1. ZrMoGa4 (C2/m), (111) surface: ML-r²SCAN surface energy 1.43 J/m2
2. tetragonal CsYIr₄Sn₄ intermetallic (P4/mmm, no. 123): ML-r²SCAN+rVV10 estimated band gap 0.00 eV